compound  method  interface dipole [eV]
V₂O₅ (001)/ScAlN₂ (010) [wurtzite (10-10)]  ML-r2SCAN+rVV10  3.5
BaF₂ (111)/CaO (100)  ML-r2SCAN+rVV10  0.0
Pt (111)/Ca₄P₂O (001)  ML-r2SCAN+rVV10  3.2
Pm-3m LaAlO3(100) on P-4m2 AlInAs2(112) [zincblende (110)]  ML-r2SCAN+rVV10  -1.9
ErAuSn (100)/KTaO₃ (110)  ML-r2SCAN+rVV10  0.1
P4/mmm CuAu(001) on F-43m ZnS(111)A, fit 2  ML-r2SCAN+rVV10  -0.3
RbSmO₂ (101̄4)/FeS₂ (100)  ML-r2SCAN+rVV10  -1.1
NaTlO₂ (101̄4)/BaF₂ (110)  ML-r2SCAN+rVV10  1.0
Sr₃GeO (100)/KSmS₂ (101̄4)  ML-r2SCAN+rVV10  -0.3
RbLaO₂ (101̄4)/cubic BN (100)  ML-r2SCAN+rVV10  -3.9
BaPdS₂ (010)/InPO₄ (010)  ML-r2SCAN+rVV10  -3.0
Xe (111)/WSe₂ (0001)  ML-r2SCAN+rVV10  -0.1